# Properties predicted by machine learning for known or invented materials (not simulated directly)

Task: estimate the ML-r²SCAN result for Sc₃Mn₂RhGa₃ in Amm2.
Answer: stiffness matrix element C66 72.7 GPa

Task: estimate the ML-r²SCAN result for LaCaRhIn2 in P4/mmm.
Answer: stiffness matrix element C66 19.3 GPa

Task: estimate the ML-r²SCAN result for VW₄Mo₄ in I4/mmm.
Answer: stiffness matrix element C66 119.0 GPa

Q: What does ML-r²SCAN give for La₂RuN₂ in I4/mmm?
A: The stiffness matrix element C66 is 75.4 GPa.

Q: What does ML-r2SCAN+rVV10 give for Ge₃AsO₆ in P2₁/m?
A: The stiffness matrix element C66 is 18.2 GPa.

Q: What does ML-r2SCAN+U give for TiCF₇ in P1?
A: The stiffness matrix element C66 is 10.0 GPa.

Task: estimate the ML-r²SCAN result for CoTi₂Si₂ in P4/mbm.
Answer: stiffness matrix element C66 131.1 GPa

Q: What does ML-r2SCAN+U give for La₂FeAsO₇ in Imma?
A: The stiffness matrix element C66 is 81.3 GPa.

Task: estimate the ML-r²SCAN result for Ru2Zn3 in I4/mmm.
Answer: stiffness matrix element C66 82.8 GPa

Task: estimate the ML-r²SCAN result for La₃Hf₂N₆ in I4/mmm.
Answer: stiffness matrix element C66 110.2 GPa

Q: What does ML-r²SCAN give for Cu₃Pd₃Ge₂ in Pmmm?
A: The stiffness matrix element C66 is 47.2 GPa.

Q: What does ML-r²SCAN give for Zr3Ni2Ga in P4/mmm?
A: The stiffness matrix element C66 is 41.9 GPa.

Q: What does ML-r²SCAN give for Sr₂B₂O₅ in P2₁/c?
A: The stiffness matrix element C66 is 31.8 GPa.

Task: estimate the ML-r²SCAN result for Sr₆IrIn₂ in P2₁/c.
Answer: stiffness matrix element C66 14.5 GPa

Task: estimate the ML-r²SCAN result for SrSiSn in Imm2.
Answer: stiffness matrix element C66 23.8 GPa

Task: estimate the ML-r2SCAN+rVV10 and r2SCAN result for CaGa2Ag2HgTe6 in C2.
Answer: stiffness matrix element C66 13.4 GPa

Q: What does ML-r²SCAN give for La₄ScTi₃Zn₄Ir₆Rh₂ in C2/m?
A: The stiffness matrix element C66 is 38.2 GPa.

Task: estimate the ML-r²SCAN result for RaMgPdSn2 in I-4m2.
Answer: stiffness matrix element C66 25.6 GPa

Task: estimate the ML-r²SCAN result for Ag₂GaBSe₄ in I4̄.
Answer: stiffness matrix element C66 25.6 GPa

Q: What does ML-r²SCAN give for MgH₄C₄O₄ in C2/c?
A: The stiffness matrix element C66 is 19.3 GPa.

Task: estimate the ML-r²SCAN result for ErFe2Al8 in Pm.
Answer: stiffness matrix element C66 71.4 GPa

Task: estimate the ML-r²SCAN result for Y₄SiAsSe₂ in P2/m.
Answer: stiffness matrix element C66 53.0 GPa

Q: What does ML-r²SCAN give for V₂NbSe₄ in C2/m?
A: The stiffness matrix element C66 is 48.5 GPa.

Task: estimate the ML-r²SCAN result for RuAu₂Zr in P4/mmm.
Answer: stiffness matrix element C66 97.2 GPa